compound & space group & method & intrinsic resistivity at 300 K [uOhm cm] \\
\hline
Ni2LiGe & Fm-3m, no. 225 & ML-PBEsol with spin–orbit coupling & 9.9 \\